B2ZnO6 (P-31m)
functional: ML-DFT-HSE06
predicted E_g: 3.81 eV

NaFeAg2Sc2O6 (P2_1/c)
functional: ML-DFT-HSE06
predicted E_g: 2.99 eV

Sr4SiSe2 (Amm2)
functional: ML-DFT-HSE06
predicted E_g: 0.54 eV

LaMnF6 (P-1)
functional: ML-DFT-HSE06
predicted E_g: 3.75 eV

Ag3N3O6SHf (P-1)
functional: ML-DFT-HSE06
predicted E_g: 3.27 eV

AlHTe (Pnnm)
functional: ML-DD-RSH-CAM
predicted E_g: 3.10 eV

Bi2SiS5 (P2_1/c)
functional: ML-DFT-HSE06
predicted E_g: 2.35 eV

Gd3H8N3O16 (Cm)
functional: ML-DFT-HSE06
predicted E_g: 5.40 eV

GaBiTeO6 (P-31c)
functional: ML-HSEsol
predicted E_g: 3.55 eV

Ta3Ru2HfO12 (Cmm2)
functional: ML-DFT-HSE06
predicted E_g: 0.83 eV

Sr4NaS3O12 (C2/m)
functional: ML-HSE06+D3
predicted E_g: 2.06 eV

AlMgSbTe (Pc)
functional: ML-DFT-HSE06
predicted E_g: 2.38 eV

PbNi2V2O8 (P-3)
functional: ML-DFT-HSE06
predicted E_g: 4.08 eV

HfLu4Si2O12 (Pmmn)
functional: ML-DFT-HSE06
predicted E_g: 5.80 eV

MnCs2As4O12 (P2_1/c)
functional: ML-DFT-HSE06
predicted E_g: 3.72 eV

Ba2WO5 (Pnma)
functional: ML-DFT-HSE06
predicted E_g: 4.33 eV

Mg2Sr2As2O (I4/mmm)
functional: ML-DFT-HSE06
predicted E_g: 1.69 eV

Na2Sc2ThSe6 (C2/m)
functional: ML-DFT-HSE06
predicted E_g: 2.40 eV

GeOS (C2)
functional: ML-DFT-HSE06
predicted E_g: 3.82 eV

SrBaB2Se2S2 (Amm2)
functional: ML-DFT-HSE06
predicted E_g: 2.53 eV

SnZnK2Se4 (I-42m)
functional: ML-DFT-HSE06
predicted E_g: 2.62 eV

Na5TeO6 (C2/m)
functional: ML-DFT-HSE06
predicted E_g: 0.00 eV

W2RuTe4 (P1)
functional: ML-DFT-HSE06
predicted E_g: 0.43 eV

K3Ag3PdPt2S6 (Cccm)
functional: ML-DD-r2SCANH with spin-orbit coupling
predicted E_g: 1.72 eV